CaNiOs2O8 (space group P6_3/mmc) by ML-r2SCAN+U => bulk elastic modulus 98 GPa
β-In0.5Ga1.5O3/β-Al0.25Ga1.75O3 on β-Ga2O3(−201) by an ML model of a dielectric-dependent hybrid+SOC (remark: this method failed a lab check) => CBO (second layer − the first layer) 0.35 eV
Rh impurity in Ru at T = 500 K by ML-DFT-r2SCAN => ΔG_seg at grain boundaries -0.19 eV
cubic TaN(100) with a Nb3Te4(10-10) overlayer by ML-r2SCAN+rVV10 (remark: this method failed a lab check) => work of separation W_sep 1.43 J m-2
Cr(110) on Ca-ended CaSnO3(010) (orthorhombic perovskite structure) by ML-r2SCAN+rVV10 (remark: this method failed a lab check) => work of separation W_sep 1.43 J m-2
amorphous Co0.51Si0.21B0.28 by ML-DFT-r2SCAN (remark: a learned potential made the glass; the modulus is about 15% above a fully relaxed glass's) => tensile modulus 209 GPa
Cs2SiBr4F2 (space group C2/m) by ML-DFT-HSE06 => predicted E_gap 4.86 eV
wurtzite-structured ZnO(11−20) covered by Re(0001) by ML-r2SCAN+rVV10 (remark: this method failed a lab check) => work of separation W_sep 1.87 J m-2
Ca2AuAl3 (space group P63/mmc) by ML-DFT-r2SCAN => predicted E_gap 0.00 eV
NiSi(001)/Tl2O(0001) Schottky contact by ML-r2SCAN+rVV10 with HSE06 band edges (remark: this method failed a lab check) => n-type Schottky barrier height -0.24 eV
BaCd2MoN4 (space group I-42m) by ML-DFT-r2SCAN => bulk elastic modulus 103 GPa
Ta7BMo4Pt4 (space group C2/m) by ML-DFT-r2SCAN => formation energy per atom -0.47 eV atom⁻¹
CdPtIn (space group P-62m), In/Pt site exchange, charge: 0 by ML-DFT-r2SCAN => defect formation energy E_form of a closely spaced antisite pair 1.35 eV
amorphous Ga0.23Si0.3S0.47 by ML-DFT-HSE06 (remark: a learned potential made the glass) => predicted bandgap without tail states 2.44 eV
Nb3Se2O4 (space group C2/m) by ML-r2SCAN+rVV10 => formation energy per atom -2.14 eV atom⁻¹
TbTm22In20Rh11 (space group P1), (001) surface by ML-DFT-r2SCAN => ΔE_H2O* (r2SCAN) -0.94 eV
SrMg2AlP3 (space group C2/m) by ML-r2SCAN+rVV10 => G 35.7 GPa
Cs3Li3Hf2Cu3S14 (space group Pna21) by ML-r2SCAN+rVV10 => formation energy per atom -1.08 eV atom⁻¹
FrRb2InCl6 (space group P2_1/c) by ML-r2SCAN+rVV10 => formation energy per atom -2.00 eV atom⁻¹
SiO2/HfO2 (amorphous, oxide dipole layer with Sc/Nd = 75/25) by ML-DFT-r2SCAN (remark: a learned potential made the glass; this method failed a lab check; the HfO2 is largely crystalline) => threshold voltage shift -0.256 V
ZnS (space group R3m), Al incorporated on the Zn sublattice by ML-r2SCAN with HSE06 band edges (remark: further charges may be stable) => charge-state transition level (+/0) referenced to the VBM 3.42 eV
CsYbBeTe3(010) (space group Cmcm) by ML-DFT-r2SCAN => E_surf 0.17 J m-2
bilayer TiTeS by ML-r2SCAN+rVV10 (remark: this method failed a lab check) => ideal work of separation 0.319 J m-2
BeSiN2 (space group Pna2_1) by ML-r2SCANh => static dielectric constant 8.1
CoSc2HfS6 (space group Ibca), neutral S vacancy, S-rich by ML-r2SCAN+U => E_f 3.27 eV
Ge3Se4 (space group P-1), Se vacancy migration, ion charge: -2, path: the easiest by ML-r2SCAN on a learned potential's paths => diffusion barrier 0.87 eV
Hf-terminated orthorhombic perovskite-structured SrHfO3(101) covered by Os(0001) by ML-r2SCAN+rVV10 (remark: this method failed a lab check) => work of separation W_sep 1.62 J m-2
TaN-terminated ε-Fe2N-structured Ta2N(−12−11) covered by RuAl(110) by ML-r2SCAN+rVV10 (remark: this method failed a lab check) => work of separation W_sep 4.37 J m-2
Ca2RhSi2 (space group C2/m) by ML-DFT-r2SCAN => plasma energy 2.90 eV
In0.5625Al0.4375As/InP heterojunction (substrate: GaSb(110)) by ML-HSE06+SOC (remark: this method failed a lab check) => VBO (first layer − the second layer) 0.17 eV
Sc4CrN3 (space group P6_3/mmc), neutral N vacancy, N-rich by ML-DFT-r2SCAN => E_f 4.20 eV
K3Th2Mg (space group P-1) by ML-DFT-r2SCAN => bulk elastic modulus 11.6 GPa